formula & symmetry & method & Debye characteristic temperature from the first moment of the phonon spectrum [K] \\
\hline
Ba2MnS3 & Pnma & ML-DFT-r2SCAN & 306 \\
NiCoOsO₄ (nickel cobalt osmium oxide) & P4₁22, #91 & ML-r²SCAN+U & 671 \\